Wherever a method is named below, the value is a machine-learned estimate of what it would give, not a calculation or measurement. Some random noise has been added.

Checked the ML-predicted r²SCAN best-site segregation energy (interface minus semiconductor interior) for an interstitial Mo atom at an interface site in the Li/Ge (111) stack (remark: an idealized interface) and got -2.1 eV.
Entry for S at an interstitial site at an interface site in the amorphous Zr0.9Y0.1O1.95/Si (001) stack (remark: an idealized interface; a learned potential made the glass): ML-predicted r²SCAN segregation energy (energy change on moving the dopant from inside the semiconductor to its most stable interface site) = -2.8 eV.
In this work, the interface segregation energy (referenced to the dopant inside the semiconductor, negative if the best interface site attracts it) for the Cu interstitial located at the Si (111)/Ti2In5 boundary (remark: an idealized interface) at the ML-predicted r²SCAN level is -1.57 eV.
The ML-predicted r²SCAN segregation energy per atom (most stable interface position minus a position inside the semiconductor) for the amorphous Sc0.9Hf0.1O1.55/Si (001) heterointerface hosting the F interstitial (remark: an idealized interface; a learned potential made the glass) is about -2.28 eV.
The table lists the ML-predicted r²SCAN segregation energy (energy change on moving the dopant from inside the semiconductor to its most stable interface site) for substitutional Sb on the Si site in the interfacial region of ZrCu5/Si (111) (remark: an idealized interface) as -0.92 eV.
ML-predicted r²SCAN | the amorphous Al0.5Ca0.5O0.91N0.23/Si3Ge (001) interface with an interstitial B atom (remark: an idealized interface; a learned potential made the glass) | dopant segregation energy (positive if the dopant prefers the semiconductor interior to every interface site) | about -3.6 eV
For the segregation energy (best interface site versus semiconductor bulk, negative values favour pile-up) of substitutional B on the Si site at the SiGe3 (001) face beneath a layer of amorphous Tm0.7Al0.3O0.91N0.39 (remark: an idealized interface; a learned potential made the glass), ML-predicted r²SCAN yields -0.30 eV.
The table lists the ML-predicted r²SCAN segregation energy (negative when the best interface site is more stable than a site inside the semiconductor) for the Se_Si substitutional defect at the interface that SiGe (110) forms with PdBi2 (remark: an idealized interface) as -2.1 eV.
ML-predicted r²SCAN minimum segregation energy (interface minus semiconductor interior, at the most favourable site) for the TaSi2/Ge (111) heterointerface hosting substitutional Te on the Ge site (remark: an idealized interface): -1.7 eV.
Turning to an interstitial Li atom located at the Si (110)/Mo3Ge boundary (remark: an idealized interface), the ML-predicted r²SCAN segregation energy per dopant atom amounts to -0.8 eV.
Within ML-predicted r²SCAN, the segregation energy per atom (most stable interface position minus a position inside the semiconductor) for a single Co interstitial at an interface site in the Au/Ge (110) stack (remark: an idealized interface) comes to -1.2 eV.
For the interfacial segregation energy for amorphous La2O3 on Ge (001) with Bi occupying one Ge site at the interface (remark: an idealized interface; a learned potential made the glass), the ML-predicted r²SCAN value is -1.3 eV.
With the ML-predicted r²SCAN functional, the segregation energy per atom (most stable interface position minus a position inside the semiconductor) for a substitutional S atom at the junction of Pd2B and Si (001) (remark: an idealized interface) works out to about -2.4 eV.
The ML-predicted r²SCAN result for the interface segregation energy (lowest-energy interface site minus semiconductor bulk site) of Au at an interstitial site in the interfacial region of Mo3Si (A15)/Ge (111) (remark: an idealized interface) is -3.22 eV.
The segregation energy (energy change on moving the dopant from inside the semiconductor to its most stable interface site) obtained with ML-predicted r²SCAN for the Ag interstitial at the Sc3In/Si (110) interface (remark: an idealized interface) is -1.8 eV.
For the best-site segregation energy (interface minus semiconductor interior) of one Ni atom in an interstitial position located at the Ge (001)/NbPtSi boundary (remark: an idealized interface), ML-predicted r²SCAN yields -1.8 eV.
The ML-predicted r²SCAN result for the segregation energy (energy change on moving the dopant from inside the semiconductor to its most stable interface site) of As occupying one Si site at the interface of MgIn (relaxed from COD 1538230) on Si (001) (remark: an idealized interface) is -1.3 eV.
